ML-r2SCAN shifted to the HSE06 gap predicts that Ca10(O2)(PO4)6 in P-3 has a static index of refraction (electronic only) of 1.65.
ML-r2SCAN+rVV10 and r2SCAN gives MgIn2Te2O2 in R-3m an absolute infrared intensity of the most intense band of 1583 km/mol.
ML-r²SCAN gives CaPd5C3 in P1 an ωp,max of 3.24 eV.
ML-r²SCAN predicts that Ba2MgPt3Zn4 in P-4m2 has a R at λ = 633 nm of 61.7 %.